Estimates, from a fitted model

For each compound: ML-estimated bandgap [eV]; ML-estimated heat of formation [eV/atom]
AgMg2Ga0.95Al0.05S4: 3.25 -1.17
RbLi2BiSe3: 1.39 -1.01
Fe5Te3Br25: 2.14 -0.54
Mn2Ti0.02V1.98O7 (C2/m, #12): 1.73 -2.31
H10PbC6O2: 3.52 -0.20
Pr2GeI2: 0.37 -1.42
RbCuHSO5: 3.04 -1.54
Na6Hf8Hg3Se22: 1.42 -1.28